Machine-learning estimates, not calculations

We ran surrogate HSE06 on O-site C neighboring O-site C in hexagonal lanthanum oxide [#164] (remark: shallow levels aren't counted) and found that its (+2/0) CTL above the VBM is 3.38 eV.
We ran estimated HSE06 on N-site Cl neighboring Al-site Mg in aluminum nitride (remark: shallow levels aren't counted) and found that its (0/−1) CTL above the VBM is 5.3 eV.
When the P–vacancy pair moving on the O sublattice in silica [#154] (α-quartz, charge state -1) is calculated with estimated HSE06, the migration barrier is 4.78 eV.
We ran ML-predicted HSE06 on Ca on In's site next to a vacancy of P in zinc-blende InP [F-43m] and found that its binding energy E_b for (Ca_{In}-v_{P})⁰ formed from Ca_{In}⁻¹ + v_{P}⁺¹ (energy cost of separating the pair) is 0.82 eV.
When the Ca–vacancy pair moving on the Ta sublattice in tantalum nitride [#187] (WC-type) is calculated with ML-r²SCAN, the migration barrier is 3.79 eV.
We ran ML-predicted HSE06 on N-site Cl neighboring a missing B atom in cubic boron nitride and found that its binding energy E_b for neutral defects (energy cost of separating the pair) is 10.5 eV.
When Cu on Hf's site next to La on Hf's site in monoclinic HfO2 [P21/c] is calculated with estimated HSE06 (remark: shallow levels aren't counted), the (0/−1) CTL above the VBM is 0.93 eV.
When Ga-site La neighboring the Li interstitial in monoclinic gallium oxide is calculated with ML-estimated HSE06, the binding energy E_b for Fermi level at the host's own trapped hole's level (energy cost of separating the pair) is -0.07 eV.
When Zn-site As neighboring Zn-site Ga in zinc oxide is calculated with estimated HSE06 (remark: shallow levels aren't counted), the (+3/+2) CTL below the CBM is 1.57 eV.
When Se-site C neighboring the C interstitial in zinc selenide is calculated with estimated HSE06, the binding energy E_b for Fermi energy at the conduction band edge (energy cost of separating the pair) is 0.82 eV.
We ran ML-HSE06 on Zr-site Fe neighboring Hf-site Mg in ordered Hf0.5Zr0.5O2 [#7] (ordered alloy phase) (remark: shallow levels aren't counted) and found that its (−1/−2) CTL above the VBM is 1.39 eV.
We ran ML-predicted HSE06 on Al-site Sr neighboring the H interstitial in θ-alumina [#12] (remark: shallow levels aren't counted) and found that its (+2/+1) CTL above the VBM is 0.28 eV.
When W on Cd's site next to interstitial N in zinc-blende CdTe [F-43m] is calculated with surrogate HSE06, the binding energy E_b for (W_{Cd}-N_{i})⁰ formed from W_{Cd}⁺¹ + N_{i}⁻¹ (energy cost of separating the pair) is 0.85 eV.
When Si-site Al neighboring a missing Hf atom in hafnon (hafnium silicate) is calculated with ML-estimated HSE06, the binding energy E_b for (Al_{Si}-v_{Hf})⁺¹ formed from Al_{Si}⁻¹ + v_{Hf}⁺² (energy cost of separating the pair) is 1.09 eV.
We ran ML-estimated HSE06 on W-site Mo neighboring the Fe interstitial in 2H-tungsten diselenide and found that its binding energy E_b for (Mo_{W}-Fe_{i})⁺¹ formed from Mo_{W}⁰ + Fe_{i}⁺¹ (energy cost of separating the pair) is -0.05 eV.
When the Sb–vacancy pair moving on the Mg sublattice in magnesium oxide (charge state +1) is calculated with ML-estimated r²SCAN, the migration barrier is 3.27 eV.
When Si-site In neighboring the O interstitial in zinc-blende Si0.5Ge0.5 (ordered alloy phase) is calculated with surrogate HSE06, the binding energy E_b for neutral defects (energy cost of separating the pair) is -0.06 eV.
We ran estimated HSE06 on Ca on Sn's site next to S on O's site in rutile SnO2 [P42/mnm] and found that its binding energy E_b for (Ca_{Sn}-S_{O})⁰ formed from Ca_{Sn}⁻² + S_{O}⁺² (energy cost of separating the pair) is 2.3 eV.
When O on In's site next to interstitial vanadium (V, which isn't a vacancy) in bixbyite In2O3 [Ia-3] is calculated with ML-estimated HSE06, the binding energy E_b for neutral defects (energy cost of separating the pair) is 3.5 eV.
When N on a lattice site neighboring the Cl interstitial in germanium is calculated with estimated HSE06, the binding energy E_b for (N_{Ge}-Cl_{i})⁰ formed from N_{Ge}⁻¹ + Cl_{i}⁺¹ (energy cost of separating the pair) is 1.91 eV.
We ran ML-HSE06 on Ga-site Cd neighboring a Ga antisite on the In site in CuAu-I ordered In0.5Ga0.5As [#115] (ordered alloy phase) and found that its binding energy E_b for (Cd_{Ga}-Ga_{In})⁻¹ formed from Cd_{Ga}⁻¹ + Ga_{In}⁰ (energy cost of separating the pair) is 0.02 eV.
We ran surrogate r²SCAN on Ca hopping between interstitial positions in gallium phosphide (charge state +2) and found that its migration barrier is 1.46 eV.
When O-site F neighboring Sn-site W in alpha-tin monoxide is calculated with ML-HSE06 (remark: shallow levels aren't counted), the (+3/+2) CTL below the CBM is 0.41 eV.
When F hopping between interstitial positions in scandium oxide [#206] (bixbyite, charge state -1) is calculated with ML-estimated r²SCAN, the migration barrier is 1.62 eV.